Estimated by a model fitted to DFT

* beta-Si3N4 in P63/m, C on N's site next to C on N's site: ML-predicted HSE06 (remark: shallow levels aren't counted) transition level above valence band (+2/+1) 0.85 eV